# Machine-learning estimates for real and hypothetical materials (not simulated directly)

junction between In0.1875Ga0.8125As0.3125Sb0.6875 and InAlAs (In content 37.5%) grown on InAs(001) by ML-HSE06 with spin–orbit coupling (remark: this method failed a lab check) => hole barrier from In0.1875Ga0.8125As0.3125Sb0.6875 into In0.375Al0.625As 0.61 eV